crystal  functional  remark  energy of formation ΔEf [eV atom⁻¹]
amorphous Ta-doped SiO2 (15 cation % Ta)  ML-r2SCAN+rVV10  a learned potential made the glass  -2.98
a-Sr-Na-Nb-O (cation ratio Sr:Na:Nb = 57:23:20)  ML-r2SCAN+rVV10  a learned potential made the glass  -2.86
a-(Ge0.46Sn0.39Zr0.15)O2  ML-r2SCAN+rVV10  a learned potential made the glass  -1.97
amorphous Si67Mo33 at 2.414 g/cm³  ML-r2SCAN+rVV10  a learned potential made the glass  0.09